Properties predicted by machine learning (not first-principles results)

ML-DFT-r2SCAN gives YVNi13Pt5 (P21/c) a compression modulus of 202 GPa.
ML-DFT-r2SCAN gives Mg2Zr6Ti3Ir (I4/mmm) a compression modulus of 92 GPa.
ML-r2SCAN+rVV10 predicts that In2Nb3Te6 (R32) has a compression modulus of 35.7 GPa.
ML-r2SCAN+rVV10 predicts that In2B6W2Se3S11 (P2_1) has a compression modulus of 36.9 GPa.
ML-r2SCAN+rVV10 gives Tb2Sn2Se3S (I4_1md) a compression modulus of 62 GPa.
ML-DFT-r2SCAN gives CaMgCuGe2 (I-4m2) a compression modulus of 68 GPa.
ML-DFT-r2SCAN gives YAl2GaS2Cl6 (P1) a compression modulus of 9.3 GPa.
ML-DFT-r2SCAN predicts that YSc3Ni4 (P4/mmm) has a compression modulus of 107 GPa.
ML-DFT-r2SCAN gives Al2Y (I4/mmm) a compression modulus of 75 GPa.
ML-DFT-r2SCAN gives Rh2MnAl (Fm-3m) a compression modulus of 201 GPa.
ML-DFT-r2SCAN predicts that TiNiBiMo (P1) has a compression modulus of 125 GPa.
ML-DFT-r2SCAN gives C10H18I2O4Sn (C2/c) a compression modulus of 8.8 GPa.